Neural-network predictions:

At the ML-r²SCAN level, HfRh4Al8 [I4/mmm, tetragonal] shows a resistivity times mean free path of 16 ×10⁻¹⁶ Ω m².
According to ML-r²SCAN, Ba2Ag4AuZn3 [P-4m2, tetragonal] has a resistivity times mean free path of 17 ×10⁻¹⁶ Ω m².